Machine-learning estimates, not calculations

compound, functional, remark, separation work [J/m^2]
ZrTe(11-20)/Ir(110) interface, ML-predicted r2SCAN+rVV10, -, 3.88
cubic ZnS(100)/CdO(100) interface, ML-predicted r2SCAN+rVV10, -, 0.95
AgScSe₂(10-12)/KAgO(101) interface, ML-predicted r2SCAN+rVV10, -, 0.39
Ni₂Si(100)/NaN₃(01-12) interface, ML-predicted r2SCAN+rVV10, this method failed a lab check: work of separation, 1.05